Estimated by a model fitted to DFT

## P63/mmc La(0001) on Cmcm BaZnOS(010)
surrogate r2SCAN+rVV10 results
remark: this method failed a lab check: work of separation
separation work: 0.92 J m-2

## TiGe2(010) (Fddd) with a FeAl3Si2(001) (Pbcn) overlayer
surrogate r2SCAN+rVV10 results
separation work: 2.34 J m-2

## LuNbO4(110) (C2/c) with a Ti3B4(001) (Immm) overlayer
surrogate r2SCAN+rVV10 results
remark: this method failed a lab check: work of separation
separation work: 1.41 J m-2

## Pm-3m RbGeI3(110) on P21/m TiS3(10-1)
surrogate r2SCAN+rVV10 results
separation work: 0.2 J m-2

## AlTaO4(001) (Pbcn) with a TiB2(10-11) (P6/mmm) overlayer
surrogate r2SCAN+rVV10 results
remark: this method failed a lab check: work of separation
separation work: 1.63 J m-2

## Ti3InN(111) (Pm-3m) with a Nb3Sn(110) (Pm-3n) overlayer
surrogate r2SCAN+rVV10 results
separation work: 3.74 J m-2

## SrSn(111) (Cmcm) with a Pt6Si5(001) (P21/m) overlayer
surrogate r2SCAN+rVV10 results
separation work: 2.05 J m-2

## IrAs3(100) (Im-3) with an InAs(100) (F-43m) overlayer
surrogate r2SCAN+rVV10 results
separation work: 1.77 J m-2

## R-3m RbNdS2(10-14) on P63mc BeO(11-20)
surrogate r2SCAN+rVV10 results
separation work: 0.6 J m-2

## MoO2(10-1) (P21/c) with a Ta5Si3(101) (I4/mcm) overlayer
surrogate r2SCAN+rVV10 results
separation work: 2.85 J m-2

## In(101) on KCl(001) (rock salt structure)
surrogate r2SCAN+rVV10 results
remark: this method failed a lab check: a work of adhesion's change between two substrates
ideal work of separation (W_sep): 0.24 J m-2

## Mg(0001) bonded to TiSi-terminated Mn5Si3-type Ti5Si3(0001)
surrogate r2SCAN+rVV10 results
remark: this method has passed no lab check, and failed one on pairs that react
ideal work of separation (W_sep): 1.81 J m-2